ML-r2SCAN predicts that BaP6CN12 [I-4] (remark: without LO-TO splitting) has a top optical phonon of 1438 cm-1.
ML-r2SCAN gives LaSm3(GaO3)4 [C2/c] a hole mass of 2.60 m_e.
ML-r2SCAN predicts that ZrNb5Cu2MoP5 [I-4] has a shear modulus of 98 GPa.
ML-r2SCAN predicts that hafnium titanium tantalum oxide glass (Ti/(Hf+Ti+Ta) = 0.06, Ta/(Hf+Ti+Ta) = 0.04) (remark: a learned potential made the glass) has a static dielectric constant of 19.7.
ML-r²SCAN+rVV10 predicts that Ni8Te3P2H8O13 [P-1] has a hole mass of 5.7 m_e.
ML-r2SCAN gives Ti2Al2Pd2RhAu [F-43m] a phonon-limited resistivity at 300 K of 76 μΩ cm.
ML-r2SCAN predicts that the O impurity in Rh at T = 650 K has a free energy of segregation to grain boundaries of -1.17 eV.
ML-RPBE predicts that the (10-10) surface of Hf2GeP [P63/mmc] has an adsorption energy of H by RPBE of -0.37 eV.
ML-r²SCAN+rVV10 with HSE06 band edges predicts that the Ni (111)/arsenene monolayer contact (remark: this method failed a lab check) has an electron barrier of 0.86 eV.
an ML model of the study of a defect (r²SCAN+rVV10, against HSE06's band edges) gives H at an interstitial site (H_i) in ordered In0.75Ga0.25Sb [I-42m] (remark: further charges may be stable) a defect's formation energy in mid-gap, under the growth that favours it of 1.77 eV.
ML-r²SCAN+rVV10 gives Nb5S4 [I4/m] a bulk modulus of 147 GPa.
ML-r2SCAN predicts that α-AlAsO4 has an electronic permittivity of 2.56.